Predictions of a model fitted to DFT for possibly hypothetical materials (not calculations)

compound; space group; theory; index of refraction at 589 nm
Bi2 Er1 F1 O4; C2; ML-r²SCAN shifted to the HSE06 gap; 2.25
Cs1 N1 S1 Si1; Pnma; ML-r²SCAN+rVV10 shifted to the HSE06 gap; 2.00
RbKSnSeS2; P-1; ML-r²SCAN shifted to the HSE06 gap; 2.11
Ba2Li4LuPO8; P21/m; ML-r²SCAN shifted to the HSE06 gap; 1.80
F7 K2 Sb1; C2/c; ML-r²SCAN shifted to the HSE06 gap; 1.43
Cs1 Rb1 S1 Te2 Ti1; C2/m; ML-r²SCAN+rVV10 shifted to the HSE06 gap; 2.67
Sr3Ca3Co2OsO11; P21/c; ML-r²SCAN shifted to the HSE06 gap; 2.26
MgRh2Se4; Pnma; ML-r²SCAN shifted to the HSE06 gap; 4.50
Li3IO4; R-3m; ML-r²SCAN shifted to the HSE06 gap; 1.99
H3 Mn1 Na1 O6 Pb3; P2/m; ML-r²SCAN+U+rVV10 shifted to the HSE06 gap; 2.26
Al2 Ca1 O6 Se1; C2/c; ML-r²SCAN shifted to the HSE06 gap; 1.83
Be1 Na1 O4 P1; Pna2_1; ML-r²SCAN shifted to the HSE06 gap; 1.55
As1 Ga1 Mo1 P1 S1; P2_1; ML-r²SCAN+rVV10 shifted to the HSE06 gap; 4.16
N4 Na2 P1 V1; I-4; ML-r²SCAN shifted to the HSE06 gap; 2.48
K2 Li1 Np1 S4; P1; an ML model of an independent-particle absorption spectrum (r²SCAN, shifted to HSE06's gap); 2.58
C4H6BeN8S2; P2_1/c; ML-r²SCAN+rVV10 shifted to the HSE06 gap; 1.92